Estimates, from a fitted model

# ML-estimated shear modulus μ [GPa]
Co3Ni2Ca = 56
Al0.752Ga0.048Co6.32W0.88 = 100
Al0.8Ni2.528Ti3.792W0.88 = 60
Hf3MgI8Cl6 = 7.9
SrRbF3 = 21.8
Cd4Hg3Te4S3 = 15.5
TeSe2 = 14.0
TaPCr2O8 = 88
Ta3.43Sb0.57 = 79
SrKF3 = 22.8
SrCsCl3 = 10.7
Y0.98CrCu0.02O3 (space group Pnma) = 104
Mg2Si0.79Sn0.188Ge0.012Sb0.01 = 44.2
SrPN3 (space group Pm-3m) = 58
cubic Zn0.666Ni0.074Fe0.18Mg0.08Al2O4 (space group Fd-3m, no. 227) = 102
Mn2.43Fe0.47Sr0.1164Ca0.0036Al1.98Si3O12 = 97
Ni2GaTiSb2 = 55
Fe0.971Ir0.029 = 79
AlMn3CN = 94
RbEuF4 = 21.3
Rh2IrO = 96
Hf6Sm6Pr4O27 = 78
C2MgO6Sr = 40.4
Ni4Sb8.1Sn3.9 = 39.7